However they are worded, all statements below give machine-learned estimates of the named method's results, not calculations or measurements. Some random noise has been added.

With the ML-HSE06 functional, the binding energy (cost of moving the two defects far apart, all species neutral) for a single Re atom replacing Ge and an interstitial Ti atom on neighbouring sites in Ge (Fd-3m) works out to 2.8 eV.
Note on the LaSi2 (ThSi2 type)/Ge(001) heterointerface hosting the C_i defect (remark: an idealized interface): interface segregation energy with ML-r2SCAN is about -2.1 eV.
Note that the ML-HSE06 association energy (energy released on pairing, with all species neutral) for the In-on-Si substitution paired with Na occupying one Si site at nearest-neighbour distance in SiGe, ordered as zinc blende (the real alloy is random) is 0.3 eV.
Going by ML-HSE06, the neutral-pair binding energy for Ge substituting for Mo with an extra Cr atom on the monolayer as its nearest neighbour in monolayer MoS2 should be 4.2 eV.
Density functional theory with ML-HSE06 puts the pair binding strength (energy by which the neutral pair lies below its separate neutral constituents) for one P atom in place of a host Ca atom in the first coordination shell of an interstitial F atom in fluorite CaF2 at 6.92 eV.
With ML-r2SCAN+rVV10, the impurity-modified work of separation for an interface holding B at a dose of 9.4e14 cm^-2 between Sr(111) and Ta-ended Ta2N(10-11) (ε-Fe2N structure) (remark: this method has passed no lab check, and failed one on pairs that react) is 3.10 J/m².
For the relaxed work of adhesion for an overlayer of Ir(001) on β-gallia-type Ga2O3(100) with 1.3e15 atoms/cm² of O at the buried interface (remark: this method failed a lab check: a work of adhesion's change between two substrates), the ML-r2SCAN+rVV10 value is 0.6 J/m².
For reference, the ML-HSE06 defect-defect binding energy for substitutional Al adjacent to an extra Au atom between lattice sites in Ge (remark: all defects neutral) is 0.3 eV.
With exchange and correlation described by ML-HSE06, the pair dissociation energy (energy needed to split the neutral pair into isolated neutral defects) for SiGe, ordered as zinc blende (the real alloy is random) containing an interstitial F atom and Pt substituting for Ge as nearest neighbours is 0.71 eV.
Applied to In(101) on Ta-ended ε-Fe2N-type Ta2N(0001) with 3.3e14 H atoms per square centimetre trapped beneath the film (remark: not checked against measurements), ML-r2SCAN gives the work of separation after relaxation as about 2.32 J/m2.
